Properties predicted by machine learning for materials that may not exist (not simulated directly):

We ran ML-r2SCAN+rVV10 with HSE06 band edges on the point defect Li_{Zn} in ordered ZnTe₀.₇₅Se₀.₂₅ (P4̄3m, cubic) (remark: further charges may be stable) and found that its transition level above valence band (+1/0) is 0.01 eV. When the Os(0001)/olivine-type BeAl₂O₄(100) interface is calculated with ML-r2SCAN+rVV10 with HSE06 band edges, the electron barrier is 5.38 eV.